Estimates for ideal, clean interfaces

crystal, method, remark, work per unit area to separate the interface into two free surfaces [J m-2]
hexagonal Ho(0001) on orthorhombic YGe(111), estimated r2SCAN+rVV10, -, 2.21
hexagonal ScB2(0001) on orthorhombic V2MoO8(010), estimated r2SCAN+rVV10, this method failed a lab check: work of separation, 4.97
Cmcm SrSn(010) on F-43m CdTe(110), estimated r2SCAN+rVV10, this method failed a lab check: work of separation, 0.67
hexagonal Sc5Si3(10-10) on cubic NbC(100), estimated r2SCAN+rVV10, -, 2.65